We used a machine-learned model to estimate what the named method would give for every value below; these are not calculations or measurements. Some random noise has been added.

Turning to the W_i defect at the boundary between Si(111) and a film of HfIr3 (remark: an idealized interface), the ML-predicted r2SCAN solute segregation energy (energy with the dopant at its preferred interface site less that with it in the semiconductor) amounts to -2.3 eV.
We consider one S atom in place of a host Ge atom at the interface of ZrGe2 on Ge(001) (remark: an idealized interface), for which the ML-predicted r2SCAN interface segregation energy (lowest-energy interface site minus semiconductor bulk site) is -3.0 eV.
The short answer is that the ML-predicted r2SCAN dopant segregation energy (best interface site relative to the semiconductor interior, negative if the interface is preferred) for S occupying one Ge site at the plane of contact between Li and Ge(110) (remark: an idealized interface) is -4.05 eV.
With ML-predicted r2SCAN, the bulk-to-interface transfer energy (dopant energy at the best interface site minus that in the semiconductor) for an interstitial Nb atom at the interface of Si(001) with an overlayer of amorphous ErLaO3 (remark: an idealized interface; a learned potential made the glass) is -7.6 eV.
When a single Ga atom replacing Si where WB2 meets Si(111) (remark: an idealized interface) is treated with ML-predicted r2SCAN, the segregation energy per dopant atom is -1.2 eV.
Next is the BaGe/Si(001) heterointerface hosting Ru at an interstitial site (remark: an idealized interface), where ML-predicted r2SCAN puts the bulk-to-interface transfer energy (dopant energy at the best interface site minus that in the semiconductor) at -0.8 eV.
The entry for the ZrSi (FeB type)/Ge(001) heterointerface hosting one Be atom in place of a host Ge atom (remark: an idealized interface) records the ML-predicted r2SCAN segregation energy (energy change on moving the dopant from inside the semiconductor to its most stable interface site) as about -1.2 eV.
For interstitial Ti at the plane of contact between PdGe and Ge(001) (remark: an idealized interface), we find the ML-predicted r2SCAN interface segregation energy to be -2.22 eV.
Estimated interfacial dopant segregation energy for amorphous Ta0.8Zr0.2O2.4 on SiGe3(001) with the Zn interstitial at the interface (remark: an idealized interface; a learned potential made the glass) (ML-predicted r2SCAN): about -2.4 eV.
ML-predicted r2SCAN | an interstitial W atom at the plane of contact between amorphous In0.9P0.1O1.6 and Si(001) (remark: an idealized interface; a learned potential made the glass) | interfacial segregation energy (energy at the preferred interface site, taking the semiconductor interior as zero) | about -0.4 eV
Next is Mg on a host lattice site in the interfacial region of Hf/Ge(001) (remark: an idealized interface), where ML-predicted r2SCAN puts the interface segregation energy at -2.3 eV.
The segregation energy (dopant energy at the best interface site minus that inside the semiconductor) that ML-predicted r2SCAN assigns to a single Mg atom replacing Si where Ta5Si3 (relaxed from COD 1528331) meets Si(111) (remark: an idealized interface) is -2.6 eV.
Note on substitutional P at an interface site in the ScRu/Si(111) stack (remark: an idealized interface): bulk-to-interface transfer energy (dopant energy at the best interface site minus that in the semiconductor) with ML-predicted r2SCAN is -0.52 eV.
The ML-predicted r2SCAN functional places the segregation energy (minimum dopant energy over interface sites minus its energy within the semiconductor) for the Ag interstitial at the interface of Si(111) with an overlayer of NbPt2 (relaxed from COD 1523673) (remark: an idealized interface) at about -2.61 eV.
